Approximate values: calculated results with some random noise added.

System: P-6m2 WN(10-10) on I-42m Cu2CdGeTe4(001) (remark: this method failed a lab check: a barrier's change between two metals on one substrate); functional: approximate r²SCAN+rVV10 with HSE06 band edges; p-SBH: about -0.2 eV.
Applied to the Be_{Si}–F_{C} complex in 4H-SiC, approximate HSE gives the metastable charge-state transition level (−/0) under the CBM as 1.1 eV.
Note on WS2 on PdSe2 (remark: this method failed a lab check: barrier for holes): Ev(PdSe2) - Ev(WS2) with approximate r²SCAN+rVV10 with HSE06 band edges is about 0.34 eV.
Our approximate r²SCAN with HSE06 band edges estimate of the n-SBH for a film of Ni3Si on 4H-SiC(000-1) (remark: this method failed its lab check) is about 1.46 eV.
The approximate r²SCAN number for the solute-vacancy binding energy (positive when binding is favorable) of migration of the Cu_{W}–V_{W} pair in W is about 0.27 eV.
For cubic BaSe(100)/cubic InSb(100), we find the approximate r²SCAN+rVV10 with HSE06 band edges Ec(BaSe) - Ec(InSb) to be about 0.4 eV.
Evaluating the minimum segregation energy for lithium in palladium at 800 K with approximate r²SCAN gives about -0.26 eV.
